Machine-learning estimates for materials that may not exist (not calculations).

When KGaS2O8 (P4/ncc, no. 130) (at 300 K) is calculated with ML-DFT-r2SCAN, the isotopically pure lattice thermal conductivity is 1.66 W m-1 K-1.

When K2SnTeOF8 (C2/c, no. 15) (at 300 K) is calculated with ML-DFT-r2SCAN, the isotopically pure lattice thermal conductivity is 0.62 W m-1 K-1.

We ran ML-r2SCAN+rVV10 on AgBiGe2S6 (C2/c, no. 15) and found that its Tr(κL)/3 of the isotopically pure material at 300 K (BTE, r2SCAN functional) is 0.62 W m-1 K-1.

We ran ML-DFT-r2SCAN on the calcium zinc gallium nitride Ca2Zn4GaN5 (P1, no. 1) (temperature: 300) and found that its Tr(κL)/3 of the isotopically pure material at 300 K (BTE, r2SCAN functional) is 4.6 W m-1 K-1.